Estimated by a model fitted to DFT

Task: estimate the surrogate r2SCAN result for vacancy-assisted diffusion of substitutional Hf on Si sites in SiC (space group F-43m) (3C, q = +1).
Answer: migration barrier 5.79 eV